Estimated by a model fitted to DFT

ML-predicted HSE06 predicts that an arsenic–beryllium defect pair (AsO–BeHf) in o-HfO$_{2}$ in Pca2$_{1}$ has a binding energy (positive if they attract) (As_O(+1) + Be_Hf(-2) → As_O–Be_Hf(-1)) of 2.11 eV.
ML-estimated r2SCAN gives interstitial cadmium diffusion in α-quartz GeO$_{2}$ (+2 charge state) a migration barrier of 0.26 eV.
ML-HSE06 predicts that a germanium–nickel defect pair (Ge$_{Al}$–Ni$_{i}$) in α-Al$_{2}$O$_{3}$ has a binding energy (positive if they attract) (Ge_Al(+1) + Ni_i(+2) → Ge_Al–Ni_i(+3)) of -1.02 eV.
surrogate HSE06 gives a copper–gallium defect pair (CuSi–GaO) in α-quartz O$_{2}$Si in P3$_{2}$21 a binding energy (positive if they attract) (Cu_Si(0) + Ga_O(+3) → Cu_Si–Ga_O(+3)) of 7.17 eV.
ML-HSE06 predicts that an aluminum–hydrogen defect pair (Al$_{Ge}$–H$_{i}$) in zinc-blende GeSi (chemically ordered alloy) (remark: shallow levels aren't counted) has a transition level above valence band (0/-2) of 1.01 eV.
estimated r2SCAN gives Br migration by the vacancy mechanism in C in Fd-3m (diamond-cubic, on C's site, paired with a vacancy of C, charge -1) a migration barrier of 8.52 eV.
surrogate HSE06 predicts that an aluminum–gallium defect pair (AlCd–GaCd) in zinc-blende CdTe in F-43m has a binding energy (positive if they attract) (Al_Cd(+1) + Ga_Cd(+1) → Al_Cd–Ga_Cd(+2)) of -0.2 eV.
ML-predicted r2SCAN gives interstitial antimony diffusion in diamond-cubic Si (+3 charge state) a migration barrier of 1.59 eV.
surrogate HSE06 predicts that Ga on Zn's site next to Sn on Zn's site in InGaZnO4 in P2/m (an ordered alloy) has a binding energy (positive if they attract) (Ga_Zn(+1) + Sn_Zn(+1) → Ga_Zn–Sn_Zn(+2)) of -0.38 eV.
surrogate HSE06 gives a gallium–hydrogen defect pair (Ga$_{Be}$–H$_{i}$) in wurtzite BeO in P6$_{3}$mc a binding energy (positive if they attract) (Ga_Be(-1) + H_i(-1) → Ga_Be–H_i(-2)) of 0.28 eV.
estimated HSE06 gives Be on C's site next to interstitial N in 4H-SiC in P63mc a binding energy (positive if they attract) (Be_C(0) + N_i(+1) → Be_C–N_i(+1)) of 3.51 eV.
ML-estimated HSE06 gives Ni on W's site next to a vacancy of S in 2H-WS2 in P63/mmc (remark: shallow levels aren't counted) a transition level above valence band (0/-1) of 0.51 eV.